Rough figures, taken from calculations and perturbed at random

approximate HSE06 predicts that F on O's site next to interstitial N in monoclinic HfO2 in P21/c (remark: F_O–N_i can rearrange into a lower defect; N_i can rearrange into a lower defect) has a binding energy (positive = bound) for F<sub>O</sub><sup>+1</sup> + N<sub>i</sub><sup>+1</sup> → (F<sub>O</sub>–N<sub>i</sub>)<sup>+2</sup> of 0.25 eV.
approximate HSE06 gives a pair made of a Sc atom occupying a Si lattice site and a vacant C site in 4H-SiC a binding energy (positive = bound) for Sc<sub>Si</sub><sup>-1</sup> + Vac<sub>C</sub><sup>+1</sup> → (Sc<sub>Si</sub>–Vac<sub>C</sub>)<sup>0</sup> of 2.81 eV.
approximate HSE06 gives a pair made of a Ge atom occupying a La lattice site and a Si atom occupying a La lattice site in hexagonal La<sub>2</sub>O<sub>3</sub> in P-3m1 (remark: some electrons of Ge_La–Si_La(-4) may be the host's own; Ge_La–Si_La(-4) may not be converged; the host may rearrange around Ge_La–Si_La(-4)) a binding energy (positive = bound) for Ge<sub>La</sub><sup>-3</sup> + Si<sub>La</sub><sup>-1</sup> → (Ge<sub>La</sub>–Si<sub>La</sub>)<sup>-4</sup> of -0.92 eV.
approximate HSE06 gives a pair made of substitutional Mg and substitutional S in cubic diamond (C) a (0/−2) CTL above the VBM of 5.44 eV.
approximate HSE06 predicts that a pair made of an As atom occupying a N lattice site and a Si atom occupying a Ga lattice site in hexagonal GaN has a binding energy (positive = bound) for E<sub>F</sub> = E<sub>v</sub> + E<sub>g</sub>/2 of -0.37 eV.
approximate HSE06 gives Mg on Al's site next to Mg on Al's site in wurtzite AlN in P63mc a (+1/0) CTL above the VBM of 0.18 eV.
approximate HSE06 predicts that a pair made of a Be atom occupying a B lattice site and a Si atom occupying a B lattice site in zinc-blende BAs has a binding energy (positive = bound) for Be<sub>B</sub><sup>-1</sup> + Si<sub>B</sub><sup>+1</sup> → (Be<sub>B</sub>–Si<sub>B</sub>)<sup>0</sup> of 0.34 eV.
approximate HSE06 predicts that a pair made of a Zn atom occupying an Al lattice site and a Zr atom occupying an Al lattice site in sapphire (Al<sub>2</sub>O<sub>3</sub>) has a binding energy (positive = bound) for E<sub>F</sub> = E<sub>v</sub> + E<sub>g</sub>/2 of 0.88 eV.
approximate HSE06 predicts that a pair made of a N atom occupying an O lattice site and interstitial Cu in alpha-quartz SiO<sub>2</sub> in P3<sub>2</sub>21 has a binding energy (positive = bound) for N<sub>O</sub><sup>0</sup> + Cu<sub>i</sub><sup>+1</sup> → (N<sub>O</sub>–Cu<sub>i</sub>)<sup>+1</sup> of 1.81 eV.
approximate r2SCAN predicts that diffusion of interstitial K in orthorhombic YF<sub>3</sub> (singly positive) has a migration barrier E<sub>m</sub> in the [0 1 0] direction of 0.26 eV.
approximate r2SCAN gives diffusion of interstitial Ag in cuprite Cu<sub>2</sub>O (singly positive) (remark: The lowest form's or the saddle's largest moves, in the smaller cell and then in HSE06, add up to over 0.8 Å, so HSE06's value is less sure) a 3D migration barrier of 0.49 eV.
approximate HSE06 gives a pair made of substitutional Bi and substitutional Te in diamond cubic Si a binding energy (positive = bound) for neutral pair from neutral constituents of 0.54 eV.